ML estimates for possibly hypothetical materials (not calculations):

| Crystal | Method | Remark | Work of separation W_sep [J/m²] |
|---|---|---|---|
| film of Na(110) on YPO4(100) | ML-r²SCAN+rVV10 | this method failed a lab check | 0.5 |